Estimates, from a fitted model

# ML-estimated energy gap [eV]; ML-estimated characteristic Debye temperature [K]; ML-estimated polycrystalline bulk modulus [GPa]; ML-estimated highest optical phonon frequency [cm⁻¹]; ML-estimated volume per atom [Å^3]
Cs2HgSn3Te8 (P212121, #19) is 1.11 120 14.2 209 39
SiO0.02S1.98 is 3.69 258 17.5 642 25
Na3Mg3Cd3Sb2P3 is 1.10 262 41.6 294 24
half-Heusler HoSbPt is 0.16 262 125 169 23
Tl2AgSbBr6 is 2.20 121 20.3 181 32
Y(AlS2)3 is 3.17 361 54 495 21
AlCuPO5 is 3.44 501 82 1227 12.0
Zr0.81Ti0.19S3 is 1.67 303 44.8 550 20
K2Hg(SnSe3)2 (P4/ncc, #130) is 1.78 146 18.4 262 31
Nd0.3Bi0.7P2H2CO6 is 3.93 296 33.0 2257 13.1
Tm(CuSe)3 is 0.90 236 67 221 19.5
Ba2Sb2Se5 is 1.34 185 32.9 215 31
K2Mg0.3Zn0.7Sn2Se6 is 1.95 167 19.2 302 30
CrAg(SbS3)2 is 1.10 225 37.5 383 22
Y2STe2 is 1.39 232 48.6 265 29
SrYb2S4 is 2.39 270 69 307 23
In8Te11.79S3.21 is 1.14 164 24.8 280 32
C20Ir8O19 is 3.07 222 25.9 2133 16.2
Li4.73Cr0.27TeO6 is 2.88 574 87 745 9.3
NaRbW3O10 is 3.50 304 68 1024 14.3
CsPbI2.23Br0.77 is 1.95 108 12.7 122 44
K3.6Rb0.4LiIO6 is 3.43 319 44.5 684 16.0
Eu2TbSbSe5 is 1.03 207 53 197 27
SnSi7 (Fd-3m, #227) is 0.86 497 87 507 21